Surrogate-model predictions for materials that may not exist.

Within ML-r²SCAN shifted to the HSE06 gap, BaMgGe2Ir2O12 (No. 2) is found to have an onset of direct absorption at 1 per μm of 1.62 eV.